ML-r2SCAN with HSE06's shift gives Hf₀.₅₇Al₀.₄₃O₁.₃₆₅N₀.₂₈ glass (remark: a learned potential made the glass; this method failed a lab check) an estimated Eg (Tauc) of 4.33 eV. ML-r2SCAN with HSE06's shift predicts that Ta₄₀S₂₅Te₃₅ glass (remark: a learned potential made the glass; this method failed a lab check) has an estimated Eg (Tauc) of 1.78 eV. ML-r2SCAN with HSE06's shift predicts that Al₂₆Te₇₄ glass (remark: a learned potential made the glass; this method failed a lab check) has an estimated Eg (Tauc) of 0.93 eV. ML-r2SCAN with HSE06's shift gives 55.7HfO₂-13.6Al₂O₃-15.9SiO₂-14.8ZrO₂ glass (mol%) (remark: a learned potential made the glass; this method failed a lab check) an estimated Eg (Tauc) of 5.56 eV. ML-r2SCAN with HSE06's shift predicts that 61Y₂O₃-39Al₂O₃ glass (mol%) (remark: a learned potential made the glass; this method failed a lab check) has an estimated Eg (Tauc) of 5.54 eV. ML-r2SCAN with HSE06's shift predicts that Ge₄₉As₁₀Te₂₅Se₁₆ glass (remark: a learned potential made the glass; this method failed a lab check) has an estimated Eg (Tauc) of 0.45 eV. ML-r2SCAN with HSE06's shift predicts that Ge₂₁Si₁₈Se₃₆Te₂₅ glass (remark: a learned potential made the glass; this method failed a lab check) has an estimated Eg (Tauc) of 1.14 eV. ML-r2SCAN with HSE06's shift gives amorphous Si55La35Al10 oxide (remark: a learned potential made the glass; this method failed a lab check) an estimated Eg (Tauc) of 6.48 eV. ML-r2SCAN with HSE06's shift predicts that Ge₂₂Si₆Te₆₁S₁₁ glass (remark: a learned potential made the glass; this method failed a lab check) has an estimated Eg (Tauc) of 0.67 eV. ML-r2SCAN with HSE06's shift predicts that amorphous P oxynitride with 46% N (remark: a learned potential made the glass; this method failed a lab check) has an estimated Eg (Tauc) of 5.45 eV. ML-r2SCAN with HSE06's shift gives 57BaO-43TiO₂ glass (mol%) (remark: a learned potential made the glass; this method failed a lab check) an estimated Eg (Tauc) of 4.79 eV. ML-r2SCAN with HSE06's shift gives 60ZnO-22SiO₂-18WO₃ glass (mol%) (remark: a learned potential made the glass; this method failed a lab check) an estimated Eg (Tauc) of 4.15 eV. ML-r2SCAN with HSE06's shift predicts that Ba₀.₃₅Si₀.₃₃Zr₀.₃₂O₁.₄₆N₀.₁₂₇ glass (remark: a learned potential made the glass; this method failed a lab check) has an estimated Eg (Tauc) of 4.63 eV. ML-r2SCAN with HSE06's shift predicts that Ge₃Ti₈₇Se₁₀ glass (remark: a learned potential made the glass; this method failed a lab check) has an estimated Eg (Tauc) of 2.87 eV. ML-r2SCAN with HSE06's shift gives 27.9Ta₂O₅-50SiO₂-15Nb₂O₅-7.1PbO glass (mol%) (remark: a learned potential made the glass; this method failed a lab check) an estimated Eg (Tauc) of 4.55 eV. ML-r2SCAN with HSE06's shift gives 43HfO₂-34ZrO₂-23SiO₂ glass (mol%) (remark: a learned potential made the glass; this method failed a lab check) an estimated Eg (Tauc) of 5.42 eV. ML-r2SCAN with HSE06's shift gives amorphous Y59Sc22Hf19 oxynitride with 11% N (remark: a learned potential made the glass; this method failed a lab check) an estimated Eg (Tauc) of 4.06 eV. ML-r2SCAN with HSE06's shift predicts that amorphous Bi64Al21La15 oxide (remark: a learned potential made the glass; this method failed a lab check) has an estimated Eg (Tauc) of 3.24 eV. ML-r2SCAN with HSE06's shift gives 65.5HfO₂-14.5Ta₂O₅-13.3SiO₂-6.7La₂O₃ glass (mol%) (remark: a learned potential made the glass; this method failed a lab check) an estimated Eg (Tauc) of 5.10 eV. ML-r2SCAN with HSE06's shift predicts that 55.5Al₂O₃-26.4La₂O₃-18.2ZrO₂ glass (mol%) (remark: a learned potential made the glass; this method failed a lab check) has an estimated Eg (Tauc) of 5.78 eV. ML-r2SCAN with HSE06's shift predicts that 63.9Al₂O₃-36.1GeO₂ glass (mol%) (remark: a learned potential made the glass; this method failed a lab check) has an estimated Eg (Tauc) of 4.79 eV. ML-r2SCAN with HSE06's shift predicts that 54.8HfO₂-26.4MgO-17.3SiO₂-1.5Al₂O₃ glass (mol%) (remark: a learned potential made the glass; this method failed a lab check) has an estimated Eg (Tauc) of 5.76 eV. ML-r2SCAN with HSE06's shift predicts that Mg₁₁Sb₃₂Se₅₇ glass (remark: a learned potential made the glass; this method failed a lab check) has an estimated Eg (Tauc) of 1.50 eV. ML-r2SCAN with HSE06's shift gives Ta₁₂Se₆₇Te₂₁ glass (remark: a learned potential made the glass; this method failed a lab check) an estimated Eg (Tauc) of 1.08 eV. ML-r2SCAN with HSE06's shift gives amorphous Ta54Y46 oxynitride with 7% N (remark: a learned potential made the glass; this method failed a lab check) an estimated Eg (Tauc) of 4.36 eV. ML-r2SCAN with HSE06's shift predicts that amorphous Hf74Pt26 oxide (remark: a learned potential made the glass; this method failed a lab check) has an estimated Eg (Tauc) of 4.22 eV. ML-r2SCAN with HSE06's shift predicts that Ge₄₉Te₃₆Se₁₅ glass (remark: a learned potential made the glass; this method failed a lab check) has an estimated Eg (Tauc) of 0.44 eV. ML-r2SCAN with HSE06's shift gives 68.1HfO₂-22SiO₂-7.1Sc₂O₃-2.7Al₂O₃ glass (mol%) (remark: a learned potential made the glass; this method failed a lab check) an estimated Eg (Tauc) of 5.69 eV. ML-r2SCAN with HSE06's shift predicts that amorphous Cu71Bi29 oxide (remark: a learned potential made the glass; this method failed a lab check) has an estimated Eg (Tauc) of 3.07 eV. ML-r2SCAN with HSE06's shift predicts that amorphous Mg52Si48 oxynitride with 12% N (remark: a learned potential made the glass; this method failed a lab check) has an estimated Eg (Tauc) of 5.36 eV. ML-r2SCAN with HSE06's shift gives amorphous As34P23Ba11Te32 (remark: a learned potential made the glass; this method failed a lab check) an estimated Eg (Tauc) of 0.85 eV. ML-r2SCAN with HSE06's shift gives 71SiO₂-19ZnO-10CaO glass (mol%) (remark: a learned potential made the glass; this method failed a lab check) an estimated Eg (Tauc) of 5.34 eV.